Estimated by a model fitted to DFT

Calculations on Sr3BiN(110) [Pm-3m] grown on LaAlO3(110) [Pm-3m] with surrogate r2SCAN+rVV10 yield a work of separation of 0.75 J/m².

Calculations on Nb3Au(100) [Pm-3n] grown on Nb(110) [Im-3m] with surrogate r2SCAN+rVV10 yield a work of separation of 4.45 J/m².

With surrogate r2SCAN+rVV10, we obtain for R-3m Ti5Al2C3(0001) on P63/mmc Tc(10-10) a work of separation of 5.18 J/m².

Calculations on Cmcm Pd3Te2(110) on Immm Nb3B4(001) with surrogate r2SCAN+rVV10 yield a work of separation of 3.78 J/m².

Calculations on GaAs(110) [F-43m] grown on TlI(001) [Cmcm] with surrogate r2SCAN+rVV10 yield a work of separation of 0.37 J/m².

With surrogate r2SCAN+rVV10, we obtain for ZrRh3(111) [Pm-3m] grown on InBi(102) [P4/nmm] a work of separation of 2.46 J/m².

With surrogate r2SCAN+rVV10, we obtain for the NiAl(110)–Ti-terminated Ti2AlN(0001) interface (remark: this method has passed no lab check, and failed one on pairs that react) a work of separation of 4.55 J/m².

With surrogate r2SCAN+rVV10, we obtain for HfIr3(100) [Pm-3m] grown on IrO2(101) [P4_2/mnm] a work of separation of 4.48 J/m².